Estimates for ideal, clean interfaces

## Hf3AlN(001) (Cmcm)/Zr5Al3C(10-10) (P63/mcm) junction
surrogate r²SCAN+rVV10 results
work of interfacial separation: 3 J/m²